Surrogate-model predictions

Within surrogate r2SCAN meta-GGA, Re migration by the interstitial mechanism in GaAs (space group F-43m) (zinc-blende, charge 0) is found to have a migration barrier of 1.06 eV. Within ML-predicted HSE06 hybrid DFT, the (Ag_Si–H_i) defect complex in hafnon (HfSiO4) is found to have a pairing energy (neutral defects, positive if bound) of 6.13 eV.